Estimates, from a fitted model

For each compound: ML-estimated highest phonon frequency [wavenumbers]; ML-estimated elastic modulus E [GPa]; ML-estimated thermal conductivity κ [W/(cm K)]; ML-estimated melting temperature [kelvin]; ML-estimated volume per atom [Å³/atom]
YTeO₄ = 774, 160, 0.033, 1700, 13.0
NaTaSi₃O₉ = 1170, 110, 0.023, 1600, 13.3
Cs2Na0.8K0.2MnC6N6 = 2120, 26, 0.015, 680, 20
Ni₃WO₆ = 803, 200, 0.052, 1900, 10.3
NaCo₂Au = 278, 90, 0.20, 1100, 15.6
ReF₃ = 605, 40, 0.062, 720, 14.5
ErRhTe₄ = 200, 68, 0.034, 1400, 27
Mg₂As₀.₇₆P₁.₂₄O₇ = 1214, 160, 0.040, 1500, 11.1